ML estimates for possibly hypothetical materials:

Rb2CrO4 (Pnma) / ML-DFT-r2SCAN / estimated gap slope with log volume: -0.10 eV
tetragonal Lu<sub>2</sub>TiO<sub>5</sub> (I-4) / ML-r2SCAN+U / estimated gap slope with log volume: -0.76 eV
hexagonal Ca<sub>2</sub>W<sub>3</sub>O<sub>8</sub> (P6<sub>3</sub>mc) / ML-r2SCAN+U / estimated gap slope with log volume: 0.13 eV
triclinic Si<sub>17</sub>H<sub>22</sub>N<sub>2</sub>O<sub>2</sub> (P1) / ML-r2SCAN+rVV10 / estimated gap slope with log volume: 1.12 eV
monoclinic C<sub>4</sub>H<sub>2</sub>O<sub>4</sub>Ra (P2<sub>1</sub>/c) / ML-r2SCAN+rVV10 / estimated gap slope with log volume: 1.27 eV
monoclinic BH<sub>6</sub>InN<sub>10</sub> (P2<sub>1</sub>/c) / ML-r2SCAN+rVV10 / estimated gap slope with log volume: -0.18 eV
monoclinic Sn<sub>2</sub>O<sub>3</sub> (tin sesquioxide) (P2<sub>1</sub>/m) / ML-r2SCAN+rVV10 / estimated gap slope with log volume: 4.31 eV
monoclinic Ni(IO<sub>3</sub>)(OH) (Cc) / ML-r2SCAN+rVV10 / estimated gap slope with log volume: 1.46 eV
rhombohedral Sr<sub>3</sub>FeInO<sub>6</sub> (R-3c) / ML-r2SCAN+U / estimated gap slope with log volume: 0.21 eV
orthorhombic C<sub>3</sub>H<sub>7</sub>CdBr<sub>2</sub>NSe<sub>2</sub> (Pna2<sub>1</sub>) / ML-r2SCAN+rVV10 / estimated gap slope with log volume: 0.21 eV
rhombohedral Sc<sub>2</sub>CaPdO<sub>6</sub> (R3) / ML-DFT-r2SCAN / estimated gap slope with log volume: -2.51 eV
double perovskite Cs2KBiF6 / ML-DFT-r2SCAN / estimated gap slope with log volume: -0.30 eV
cubic YBiO<sub>3</sub> (F-43m) / ML-DFT-r2SCAN / estimated gap slope with log volume: 0.59 eV
Ca3As2 (Ia-3) / ML-r2SCAN+rVV10 / estimated gap slope with log volume: -0.68 eV
Ba3InP3 (Pnma) / ML-r2SCAN+rVV10 / estimated gap slope with log volume: 1.36 eV
triclinic TlHfO<sub>3</sub>F (P-1) / ML-DFT-r2SCAN / estimated gap slope with log volume: -4.53 eV
rhombohedral Ba<sub>4</sub>Sr<sub>2</sub>Bi<sub>6</sub>Se<sub>9</sub>O<sub>6</sub> (R3m) / ML-r2SCAN+rVV10 / estimated gap slope with log volume: 0.55 eV
ScGaAlSe4 (P4/nnc) / ML-r2SCAN+rVV10 / estimated gap slope with log volume: 1.08 eV
tetragonal SrIn<sub>2</sub>Se<sub>4</sub> (I4<sub>1</sub>/amd) / ML-r2SCAN+U / estimated gap slope with log volume: -0.31 eV
monoclinic TaC<sub>2</sub>ZrO<sub>6</sub> (P2<sub>1</sub>) / ML-r2SCAN+U / estimated gap slope with log volume: 0.17 eV
triclinic ordered BiGa<sub>2</sub>Se<sub>0.125</sub>S<sub>3.875</sub> (P1) / ML-DFT-r2SCAN / estimated gap slope with log volume: 0.14 eV
monoclinic Sr<sub>3</sub>As<sub>2</sub> (strontium arsenide) (P2/m) / ML-r2SCAN+rVV10 / estimated gap slope with log volume: -1.36 eV
monoclinic C<sub>2</sub>HgPSeS<sub>3</sub> (Cm) / ML-DFT-r2SCAN / estimated gap slope with log volume: 1.28 eV
monoclinic C<sub>8</sub>H<sub>7</sub>N<sub>3</sub> (P2<sub>1</sub>/c) / ML-r2SCAN+rVV10 / estimated gap slope with log volume: 1.29 eV